Estimated by a model fitted to DFT

Task: estimate the ML-estimated r²SCAN+rVV10 result for Ag(001) in contact with molybdenum disilicide-structured WSi2(101) (remark: this method has passed no lab check, and failed one on pairs that react).
Answer: work of separation W_sep 2.32 J m-2

Q: What does ML-estimated r²SCAN+rVV10 give for P-6m2 TaN(10-11)/R-3m PdCoO2(01-12)?
A: The work of separation W_sep is 3.9 J m-2.

Q: What does ML-estimated r²SCAN+rVV10 give for Al(001) in contact with scheelite-structured PbWO4(001) (remark: this method failed a lab check: a work of adhesion's change between two substrates)?
A: The work of separation W_sep is 0.93 J m-2.

Task: estimate the ML-estimated r²SCAN+rVV10 result for Fm-3m HoTe(100)/P4/mmm SrNb4O6(001).
Answer: work of separation W_sep 1.67 J m-2

Q: What does ML-estimated r²SCAN+rVV10 give for Ce(001) on BaO(110) (rock salt structure) (remark: this method failed a lab check: a work of adhesion's change between two substrates)?
A: The work of separation W_sep is 1.6 J m-2.

Task: estimate the ML-estimated r²SCAN+rVV10 result for Im-3m Fe(100) on R-3m Y2C(10-14).
Answer: work of separation W_sep 2.46 J m-2

Task: estimate the ML-estimated r²SCAN+rVV10 result for Pnma IrSi(011)/P63/mmc LaSeF(0001) (remark: this method failed a lab check: work of separation).
Answer: work of separation W_sep 0.96 J m-2

Q: What does ML-estimated r²SCAN+rVV10 give for Pnma Ba3GeO(010)/I-4 ZnAl2Se4(100)?
A: The work of separation W_sep is 0.84 J m-2.

Task: estimate the ML-estimated r²SCAN+rVV10 result for I4/m Nb4N5(001) on Pm-3m HfRu(100).
Answer: work of separation W_sep 3.96 J m-2

Q: What does ML-estimated r²SCAN+rVV10 give for Pnma SrH2(011)/Pnnm CaCl2(010)?
A: The work of separation W_sep is 0.69 J m-2.

Task: estimate the ML-estimated r²SCAN+rVV10 result for P21/c MoO2(100)/Pbcm TlF(100) (remark: this method failed a lab check: work of separation).
Answer: work of separation W_sep 0.52 J m-2

Task: estimate the ML-estimated r²SCAN+rVV10 result for P63/mmc Lu(0001)/P6/mmm AlB2(0001).
Answer: work of separation W_sep 4.29 J m-2

Q: What does ML-estimated r²SCAN+rVV10 give for P6/mmm ThNi2(0001)/Fm-3m ZrO2(111) (remark: this method failed a lab check: work of separation)?
A: The work of separation W_sep is 1.56 J m-2.

Task: estimate the ML-estimated r²SCAN+rVV10 result for Sc(0001) in contact with zircon-structured YVO4(110) (remark: this method failed a lab check: a work of adhesion's change between two substrates).
Answer: work of separation W_sep 2.49 J m-2

Task: estimate the ML-estimated r²SCAN+rVV10 result for Pnnm Pd2B(010)/P42/m PdS(001) (remark: this method failed a lab check: work of separation).
Answer: work of separation W_sep 2.22 J m-2

Task: estimate the ML-estimated r²SCAN+rVV10 result for Pm-3m TbHg(111) on Pm-3m LaB6(111).
Answer: work of separation W_sep 2.16 J m-2

Q: What does ML-estimated r²SCAN+rVV10 give for P-3m1 Sc2C(0001)/Fm-3m Ag(111)?
A: The work of separation W_sep is 2.65 J m-2.

Task: estimate the ML-estimated r²SCAN+rVV10 result for Pm-3m PdCu3(110) on I-42d CuAlTe2(110) (remark: this method failed a lab check: work of separation).
Answer: work of separation W_sep 1.75 J m-2

Task: estimate the ML-estimated r²SCAN+rVV10 result for Im-3m Ta(111)/Im-3m W(110).
Answer: work of separation W_sep 5.36 J m-2

Task: estimate the ML-estimated r²SCAN+rVV10 result for F-43m CdS(100) on R-3m CuFeO2(01-12).
Answer: work of separation W_sep 0.77 J m-2

Q: What does ML-estimated r²SCAN+rVV10 give for Fm-3m PtSn2(110)/F-43m SiC(110) (remark: this method failed a lab check: work of separation)?
A: The work of separation W_sep is 2.01 J m-2.

Q: What does ML-estimated r²SCAN+rVV10 give for P42/mnm FeGa3(111)/F-43m ZnTe(111)B?
A: The work of separation W_sep is 1.26 J m-2.

Q: What does ML-estimated r²SCAN+rVV10 give for I41/a SrMoO4(101) on Fm-3m Li2S(111)?
A: The work of separation W_sep is 0.68 J m-2.

Task: estimate the ML-estimated r²SCAN+rVV10 result for F-43m AlP(111)A/P63/mmc YSF(0001).
Answer: work of separation W_sep 1.3 J m-2